Values estimated by a neural network

compound	symmetry	functional	bulk modulus [GPa]
AlGeS	R3̄m	ML-r2SCAN meta-GGA	31.6
Pd₂MgCuO₆	Cmmm	ML-r2SCAN meta-GGA	192
La21Pr3V16Si24	Cmcm	ML-r2SCAN meta-GGA	70
Ga₃NiZr₂	R3̄m	ML-r2SCAN meta-GGA	136
CoFr₂F₅	Pmmm	ML-r²SCAN+U	29.0
Sr7Ag3As7Pd7F11	P4/nmm	ML-r2SCAN meta-GGA	83
W₃Rh₄Ni₇Zn₃	I4/mmm	ML-r2SCAN meta-GGA	232
V₆NbZr	P4/mmm	ML-r2SCAN meta-GGA	115
Ni₂MgCuO₄	C2/m	ML-r²SCAN+U	185
CaB3O4(OH)3	P21/c	ML-r2SCAN meta-GGA	73
Co₅NiMgO₁₂	P1̄	ML-r2SCAN meta-GGA	99
MgSiO₃	Fmmm	ML-r2SCAN meta-GGA	124
NiMoO4	C2/m	ML-r²SCAN+U	133
CuKSiSe₃	C2/m	ML-r²SCAN+rVV10	21.1
Ag4InSb	Fdd2	ML-r2SCAN meta-GGA	78
HfPbO₄	I4₁/a	ML-r2SCAN meta-GGA	173